Machine-learning estimates, not calculations

Ni₃S₂(101̄1)/In(101) interface; ML-r2SCAN+rVV10; separation work 1.1 J/m2
TaS₂(0001)/TeO₃(112̄0) interface; ML-r2SCAN+rVV10 (remark: this method failed a lab check: work of separation); separation work 1 J/m2
AuSn(101̄0)/Co₂FeSi(111) interface; ML-r2SCAN+rVV10; separation work 2.8 J/m2
SrGa₄O₇(100)/TlF₃(010) interface; ML-r2SCAN+rVV10; separation work 1.1 J/m2
BaF₂(110)/orthorhombic BiVO₄(010) interface; ML-r2SCAN+rVV10; separation work 0.5 J/m2
Mo(111)/CaMg₂As₂(101̄1) interface; ML-r2SCAN+rVV10 (remark: this method failed a lab check: work of separation); separation work 1.9 J/m2
InP(111)B/RbDyS₂(0001) interface; ML-r2SCAN+rVV10; separation work 0.5 J/m2
Pd₃B(001)/TaRu(101) interface; ML-r2SCAN+rVV10; separation work 4.3 J/m2
α-W(110)/Na₃As(0001) interface; ML-r2SCAN+rVV10 (remark: this method failed a lab check: work of separation); separation work 1.1 J/m2
hexagonal La(0001)/Ir₄Si₅(100) interface; ML-r2SCAN+rVV10; separation work 3.7 J/m2
P63/mmc Tl(10-10) on R-3 MgPdF6(01-12); ML-r2SCAN+rVV10 (remark: this method failed a lab check: work of separation); separation work 2.7 J/m2
Pd(111) on Mo₂N(001); ML-r2SCAN+rVV10 (remark: this method has passed no lab check, and failed one on pairs that react); ideal work of separation (W_sep) 3.8 J/m2
Pm-3m PrHg(111) on P3221 SiO2(10-10); ML-r2SCAN+rVV10 (remark: this method failed a lab check: work of separation); separation work 2.9 J/m2
MnBi(101̄0)/ScNi₂(111) interface; ML-r2SCAN+rVV10; separation work 2.5 J/m2
Cu(001) on Ta2C(0001) (anti-CdI2 structure); ML-r2SCAN+rVV10 (remark: this method has passed no lab check, and failed one on pairs that react); ideal work of separation (W_sep) 4.7 J/m2
RuO₂(110)/Ti₃B₄(001) interface; ML-r2SCAN+rVV10; separation work 5.8 J/m2